These calculated values have been blurred a little, so none is exact

compound & space group & system & theory & remark & result \\
\hline
alpha-quartz silica & - & pair made of a substitutional Sn impurity at the Si site and a substitutional F impurity at the O site & approximate HSE06 & the host may rearrange around F_O(0) & complex binding energy for neutral defects (energy released on pairing) 2.05 eV \\
monoclinic zirconium dioxide & - & pair made of F at an interstitial site and a substitutional Si impurity at the Zr site & approximate HSE06 & some electrons of Si_Zr–F_i(-3) may be the host's own; Si_Zr–F_i can rearrange into a lower defect; some electrons of Si_Zr(-2) may be the host's own; F_i can rearrange into a lower defect & complex binding energy for Fermi level at the conduction band minimum (energy released on pairing) 0.01 eV \\
beta-Si3N4 & P63/m & Ti on Si's site next to interstitial H & approximate HSE06 & - & complex binding energy for (Ti_Si-H_i)[+1] formed from Ti_Si[0] + H_i[+1] (energy released on pairing) -0.34 eV \\
GeO2 & P42/mnm & Co migration by the interstitial mechanism, rutile, charge +3 & approximate r²SCAN & At the highest saddle the closed shell isn't the lowest electronic state; If the spin changes on the way, to 4 unpaired electrons, the barrier in r2SCAN in the smaller cell could be as low as 1.75 eV; If the spin changes on the way, to 2 unpaired electrons, the barrier in r2SCAN could be as low as 1.59 eV; If the spin changes on the way, to 2 unpaired electrons, the barrier in HSE06 could be as low as 1.46 eV & ΔEm ([1 -1 0] direction) 3.22 eV \\
silicon & - & pair made of F at an interstitial site and a substitutional C impurity & approximate HSE06 & - & complex binding energy for (C_Si-F_i)[−1] formed from C_Si[0] + F_i[−1] (energy released on pairing) 0.74 eV \\
monoclinic gallium(III) oxide & - & Ga vacancy defect & approximate HSE06 & the host may rearrange around v_Ga(-2); v_Ga can rearrange into a lower defect & (−3/−2) CTL above the VBM 2.21 eV \\
gallium nitride & - & pair made of a N vacancy defect and a substitutional Ge impurity at the Ga site & approximate HSE06 & - & (0/+1) CTL above the VBM 2.15 eV \\
monoclinic HfO2 & P21/c & Ta on Hf's site next to Y on Hf's site & approximate HSE06 & - & complex binding energy for Fermi level at the conduction band minimum (energy released on pairing) -0.27 eV \\